# Surrogate-model predictions for materials that may not exist (not first-principles results)

Task: estimate the ML-r2SCAN+rVV10 with HSE06 band edges result for 1L WSi2N4 in contact with platinum(111) (remark: this method failed a lab check).
Answer: n-type Schottky barrier 1.98 eV